Estimated by a model fitted to DFT

Calculations on lutetium at a molybdenum site next to a Sc_Mo substitution in 2H-MoS2 (space group P63/mmc) with estimated HSE06 (remark: shallow levels aren't counted) yield a ε(-2/-3) above the valence band maximum of 1.06 eV.

Calculations on C on the Si sublattice and Mg on the Si sublattice on neighbouring sites in β-Si3N4 (space group P63/m) with ML-estimated HSE06 (remark: shallow levels aren't counted) yield a -2/-4 thermodynamic level (from VBM) of 5.07 eV.